Estimates, from a fitted model

Each compound, then its ML-estimated thermal conductivity [W/(m K)]
CsY(WO$_4$)$_2$, 2.5
GeS$_{0.1}$Se$_{0.9}$, 1.4
Ag2Cr3O12, 3.0
K2ZrSe3, 1.2
potassium iron arsenide (KFe$_4$As$_{12}$), 3.3
Zr0.98Hf0.02Se2, 5.6
Rb2AgBiBr6 (Fm-3m), 0.37
rubidium yttrium scandium fluoride (RbY$_{0.88}$Sc$_{0.12}$F$_4$), 1.8
SnNCl (P2$_1$/c, monoclinic), 7.4